Machine-learning estimates for real and hypothetical materials.

We ran ML-r²SCAN on SrMg7Zn24O32 (space group P1) and found that its mean electron mass is 0.29 electron masses.
When a (101) slab of Zr4Os3O14 (space group #65) is calculated with ML-RPBE, the adsorption energy of OH by RPBE is -0.05 eV.